Machine-learning estimates, not calculations

a TiB (101)/TbVO4 (110) junction was studied in ML-estimated r2SCAN+rVV10 (remark: this method failed a lab check: work of separation), where its W_sep equals 2.66 J m-2.
a MnPd (110)/Pt2Si (112) junction was studied in ML-estimated r2SCAN+rVV10, where its W_sep equals 3.26 J m-2.
Within ML-estimated r2SCAN+rVV10, a Bi2Al4O9 (010)/BiOF (001) junction is found to have a W_sep of 0.21 J m-2.
a Sr2Nb5O9 (001)/TbMg (110) junction was studied in ML-estimated r2SCAN+rVV10, where its W_sep equals 1.95 J m-2.
Within ML-estimated r2SCAN+rVV10, a CuCl (111)A/Na2O (111) junction is found to have a W_sep of 0.32 J m-2.
Within ML-estimated r2SCAN+rVV10, a TiW (100) [bcc (100)]/HfRu (110) junction is found to have a W_sep of 4.2 J m-2.
Within ML-estimated r2SCAN+rVV10, Imm2 Cu2GeTe3(010) on Im-3m Fe(110) is found to have a W_sep of 1.85 J m-2.
Within ML-estimated r2SCAN+rVV10, a δ-NbN (100)/Zr3AlN (001) junction is found to have a W_sep of 2.76 J m-2.
Within ML-estimated r2SCAN+rVV10, a Ta (100)/HgIn (01-12) junction is found to have a W_sep of 2.62 J m-2.
an Al (111)/BaAgP (10-10) junction was studied in ML-estimated r2SCAN+rVV10 (remark: this method failed a lab check: work of separation), where its W_sep equals 0.91 J m-2.
I4/mmm ZrAl3(101) on I4/mmm In(110) was studied in ML-estimated r2SCAN+rVV10, where its W_sep equals 1.98 J m-2.
Within ML-estimated r2SCAN+rVV10, a MgGeP2 (101)/CuGaO2 (01-12) junction is found to have a W_sep of 1.16 J m-2.